Approximate values: calculated results with some random noise added.

The approximate HSE06 data give the pairing energy (EF at the VBM, energy cost of separating the pair) for N on B's site next to N on B's site in h-BN (P63/mmc) (remark: N_B(+2) may not be converged) as about -1.70 eV.
For the conduction band step from Si to Si₀.₅Ge₀.₅ of the heterojunction formed by Si₀.₅Ge₀.₅ on (001)-oriented Si (remark: the alloy is an ordered stand-in), approximate r²SCAN yields about 0.16 eV.
The approximate r²SCAN functional places the diffusional activation energy for migration of the Ag_{W}–V_{W} pair in cubic tungsten (W) (Im3̄m, bcc) at 5.0 eV.
Method: approximate HSE06; property: acceptor level (0/−) above Ev; structure: As on N's site next to Zn on Ga's site in wurtzite GaN (P63mc) (remark: As_N–Zn_Ga can rearrange into a lower defect); value: about 1.52 eV.
